Estimated by a model fitted to DFT

The C_O-N_i complex in beta-Ga2O3 (space group C2/m) was studied in ML-predicted HSE06, where its charge-neutral pair binding energy equals 1.67 eV.
Within ML-estimated HSE06, a complex of a Si atom occupying an As site and a Li interstitial in zinc-blende GaAs is found to have a binding energy (positive if they attract) (Si_As(-1) + Li_i(+1) → Si_As–Li_i(0)) of 0.37 eV.